Estimates, from a fitted model

Columns: ML-estimated mean atomic volume [Å³/atom]; ML-estimated Debye temperature [kelvins]; ML-estimated Young modulus [GPa]; ML-estimated hardness [GPa]; ML-estimated ΔH_f [eV/atom]
Ce4VBrO8, 15.9, 347, 119, 6.7, -3.48
Li2Zn2O3, 10.3, 518, 134, 4.72, -1.92
Ce0.8Tb3.2Si4O3.36N6.82Cl0.82, 13.9, 474, 177, 12.3, -2.30
Bi12Ti6Cl17, 27, 143, 31.7, 1.11, -1.11
SrNaEuSi3O9, 13.3, 451, 112, 8.4, -3.22
SnH8CuNO2F6, 9.3, 335, 38.2, 1.88, -1.48
Cs2LaNb2O7F, 17.1, 305, 94, 4.69, -3.07
IClF6, 16.8, 167, 17.5, 1.03, -1.13
Y2Nb, 27, 234, 66, 1.16, 0.00
SrNd2O4, 15.9, 380, 139, 6.0, -3.53
Pb0.6Sr0.4Zr0.475Ti0.525O3, 13.2, 371, 146, 5.5, -2.96
Ag0.1BiCs1.9Mo3NaO12 (R3c), 17.3, 237, 44.3, 2.96, -2.01
Y21Mn2H21Br4N3O6, 14.4, 388, 119, 5.2, -1.56
Mn2B3H8N6BrO6, 10.6, 354, 39.9, 1.96, -1.03
ZrCr2O8, 14.6, 368, 72, 4.90, -2.19
KAg5Se3 (P4/nbm), 23, 160, 35.3, 0.58, -0.36